Surrogate-model predictions for possibly hypothetical materials (not first-principles results)

When Ni_i in Mg1 Ni3 O4 (Cm, No. 8) is calculated with ML-r2SCAN with HSE06 band edges (remark: further charges may be stable), the transition level above valence band (+1/0) is 2.45 eV.
We ran ML-r2SCAN+rVV10 on amorphous boron aluminum oxide (B0.64Al0.36O1.5) (remark: a learned potential made the glass) and found that its Young's modulus is 60 GPa.
When C6 Li1 Na5 O12 (P1, No. 1) is calculated with ML-r2SCAN+rVV10, the shear modulus is 18.2 GPa.
We ran ML-r2SCAN+rVV10 on bilayer AsSBr (remark: this method failed a lab check) and found that its work of separation is 0.239 J/m².
When a dilute Tl solute in Pt (Fm-3m) is calculated with ML-r²SCAN, the heat of solution from its element is 0.06 eV.
We ran ML-r2SCAN+rVV10 with HSE06 band edges on the W(110)/ZrO2(001) (baddeleyite type) interface and found that its electron barrier is 1.25 eV.
We ran ML-r2SCAN+rVV10 on the (100) surface plane of Cu2 I2 In2 Te3 (C2, No. 5) and found that its surface energy is 0.34 J/m2.
When La3Mg3CoInGa (P-6) is calculated with ML-r²SCAN, the plasma frequency is 2.17 eV.
When Cs1 O6 Sb1 Te1 (P312, No. 149) is calculated with ML-r²SCAN, the electronic permittivity by r2SCAN is 2.90.
When Mo1 Pd2 Pt6 (C2/m, No. 12) is calculated with ML-r²SCAN, the predicted band gap is 0.00 eV.
When N1 Pr2 (R-3m, No. 166) is calculated with ML-r²SCAN, the bulk modulus is 55 GPa.
We ran ML-r2SCAN+rVV10 on amorphous Sn56Sb44 oxide (remark: a learned potential made the glass) and found that its density is 6.19 g/cm³.